A fitted model's guesses for materials that may not exist (not simulated directly)

EuCl2 (P21/c, #14) by ML-r2SCAN+rVV10 -> me* (DOS) 0.4 m_0